Surrogate-model predictions

Within surrogate r2SCAN+rVV10, MgB₉N(0001) covered by Ba₃As₂O₈(0001) is found to have an interface separation energy of 0.79 J m-2. ZrC(100) covered by TaSi₂(101̄0) was studied in surrogate r2SCAN+rVV10, where its interface separation energy equals 2.81 J m-2. Within surrogate r2SCAN+rVV10, Pd₄Se(100) covered by Pt(111) is found to have an interface separation energy of 3.4 J m-2. AlB2-type YSi₂(101̄0) covered by MoP(101̄1) was studied in surrogate r2SCAN+rVV10, where its interface separation energy equals 2.73 J m-2. Within surrogate r2SCAN+rVV10, P-62m TaN(10-11) on I41/a CaWO4(001) (remark: this method failed a lab check: work of separation) is found to have an interface separation energy of 1.68 J m-2. BiOI(001) covered by VN(100) was studied in surrogate r2SCAN+rVV10 (remark: this method failed a lab check: work of separation), where its interface separation energy equals 0.53 J m-2. Fm-3m TiN(100) on P63/mmc Lu(0001) was studied in surrogate r2SCAN+rVV10, where its interface separation energy equals 2.57 J m-2. Fm-3m Ag(111) on Fm-3m Cs2TeCl6(111) was studied in surrogate r2SCAN+rVV10 (remark: this method failed a lab check: work of separation), where its interface separation energy equals 0.35 J m-2. Al(111) on W₂B(101) was studied in surrogate r2SCAN+rVV10 (remark: this method has passed no lab check, and failed one on pairs that react), where its work of interfacial separation per unit area equals 3.95 J m-2. LiF(100) covered by FePt(101) was studied in surrogate r2SCAN+rVV10 (remark: this method failed a lab check: work of separation), where its interface separation energy equals 0.45 J m-2. Within surrogate r2SCAN+rVV10, Au(111) on W₅Si₃(101) (remark: this method has passed no lab check, and failed one on pairs that react) is found to have a work of interfacial separation per unit area of 2.79 J m-2. Rb₂O(111) covered by Ta(110) was studied in surrogate r2SCAN+rVV10 (remark: this method failed a lab check: work of separation), where its interface separation energy equals 0.46 J m-2. Within surrogate r2SCAN+rVV10, KBr(100) covered by LaS(100) (remark: this method failed a lab check: work of separation) is found to have an interface separation energy of 0.31 J m-2. Pd(100) covered by IrO₂(101) was studied in surrogate r2SCAN+rVV10, where its interface separation energy equals 2.57 J m-2. TeO₂(101) covered by HfH₂(101) was studied in surrogate r2SCAN+rVV10 (remark: this method failed a lab check: work of separation), where its interface separation energy equals 2.05 J m-2. La(111) on graphite-type C(0001) was studied in surrogate r2SCAN+rVV10 (remark: this method failed its lab check), where its work of interfacial separation per unit area equals 0.82 J m-2. Ni₃Si(110) covered by Mg(101̄0) was studied in surrogate r2SCAN+rVV10, where its interface separation energy equals 3.27 J m-2. Within surrogate r2SCAN+rVV10, P4/mmm CoPt(001) on I4/mcm V5Si3(100) is found to have an interface separation energy of 5.08 J m-2. Within surrogate r2SCAN+rVV10, Fm-3m Au(111) on Cmce CoGe2(110) is found to have an interface separation energy of 2.27 J m-2. Within surrogate r2SCAN+rVV10, CaF₂(111) covered by orthorhombic BaTiO₃(100) is found to have an interface separation energy of 0.55 J m-2. Within surrogate r2SCAN+rVV10, Pnma Ru2Si(001) on I4/mmm Pt2Si(101) is found to have an interface separation energy of 3.13 J m-2. P-6m2 MoP(10-10) on Fm-3m NdTe(100) was studied in surrogate r2SCAN+rVV10, where its interface separation energy equals 1.94 J m-2. InGaSb₂(100) [zincblende (110)] covered by SnF₃(100) was studied in surrogate r2SCAN+rVV10, where its interface separation energy equals 0.4 J m-2. CuSe₂(101) covered by FeB(110) was studied in surrogate r2SCAN+rVV10, where its interface separation energy equals 1.94 J m-2.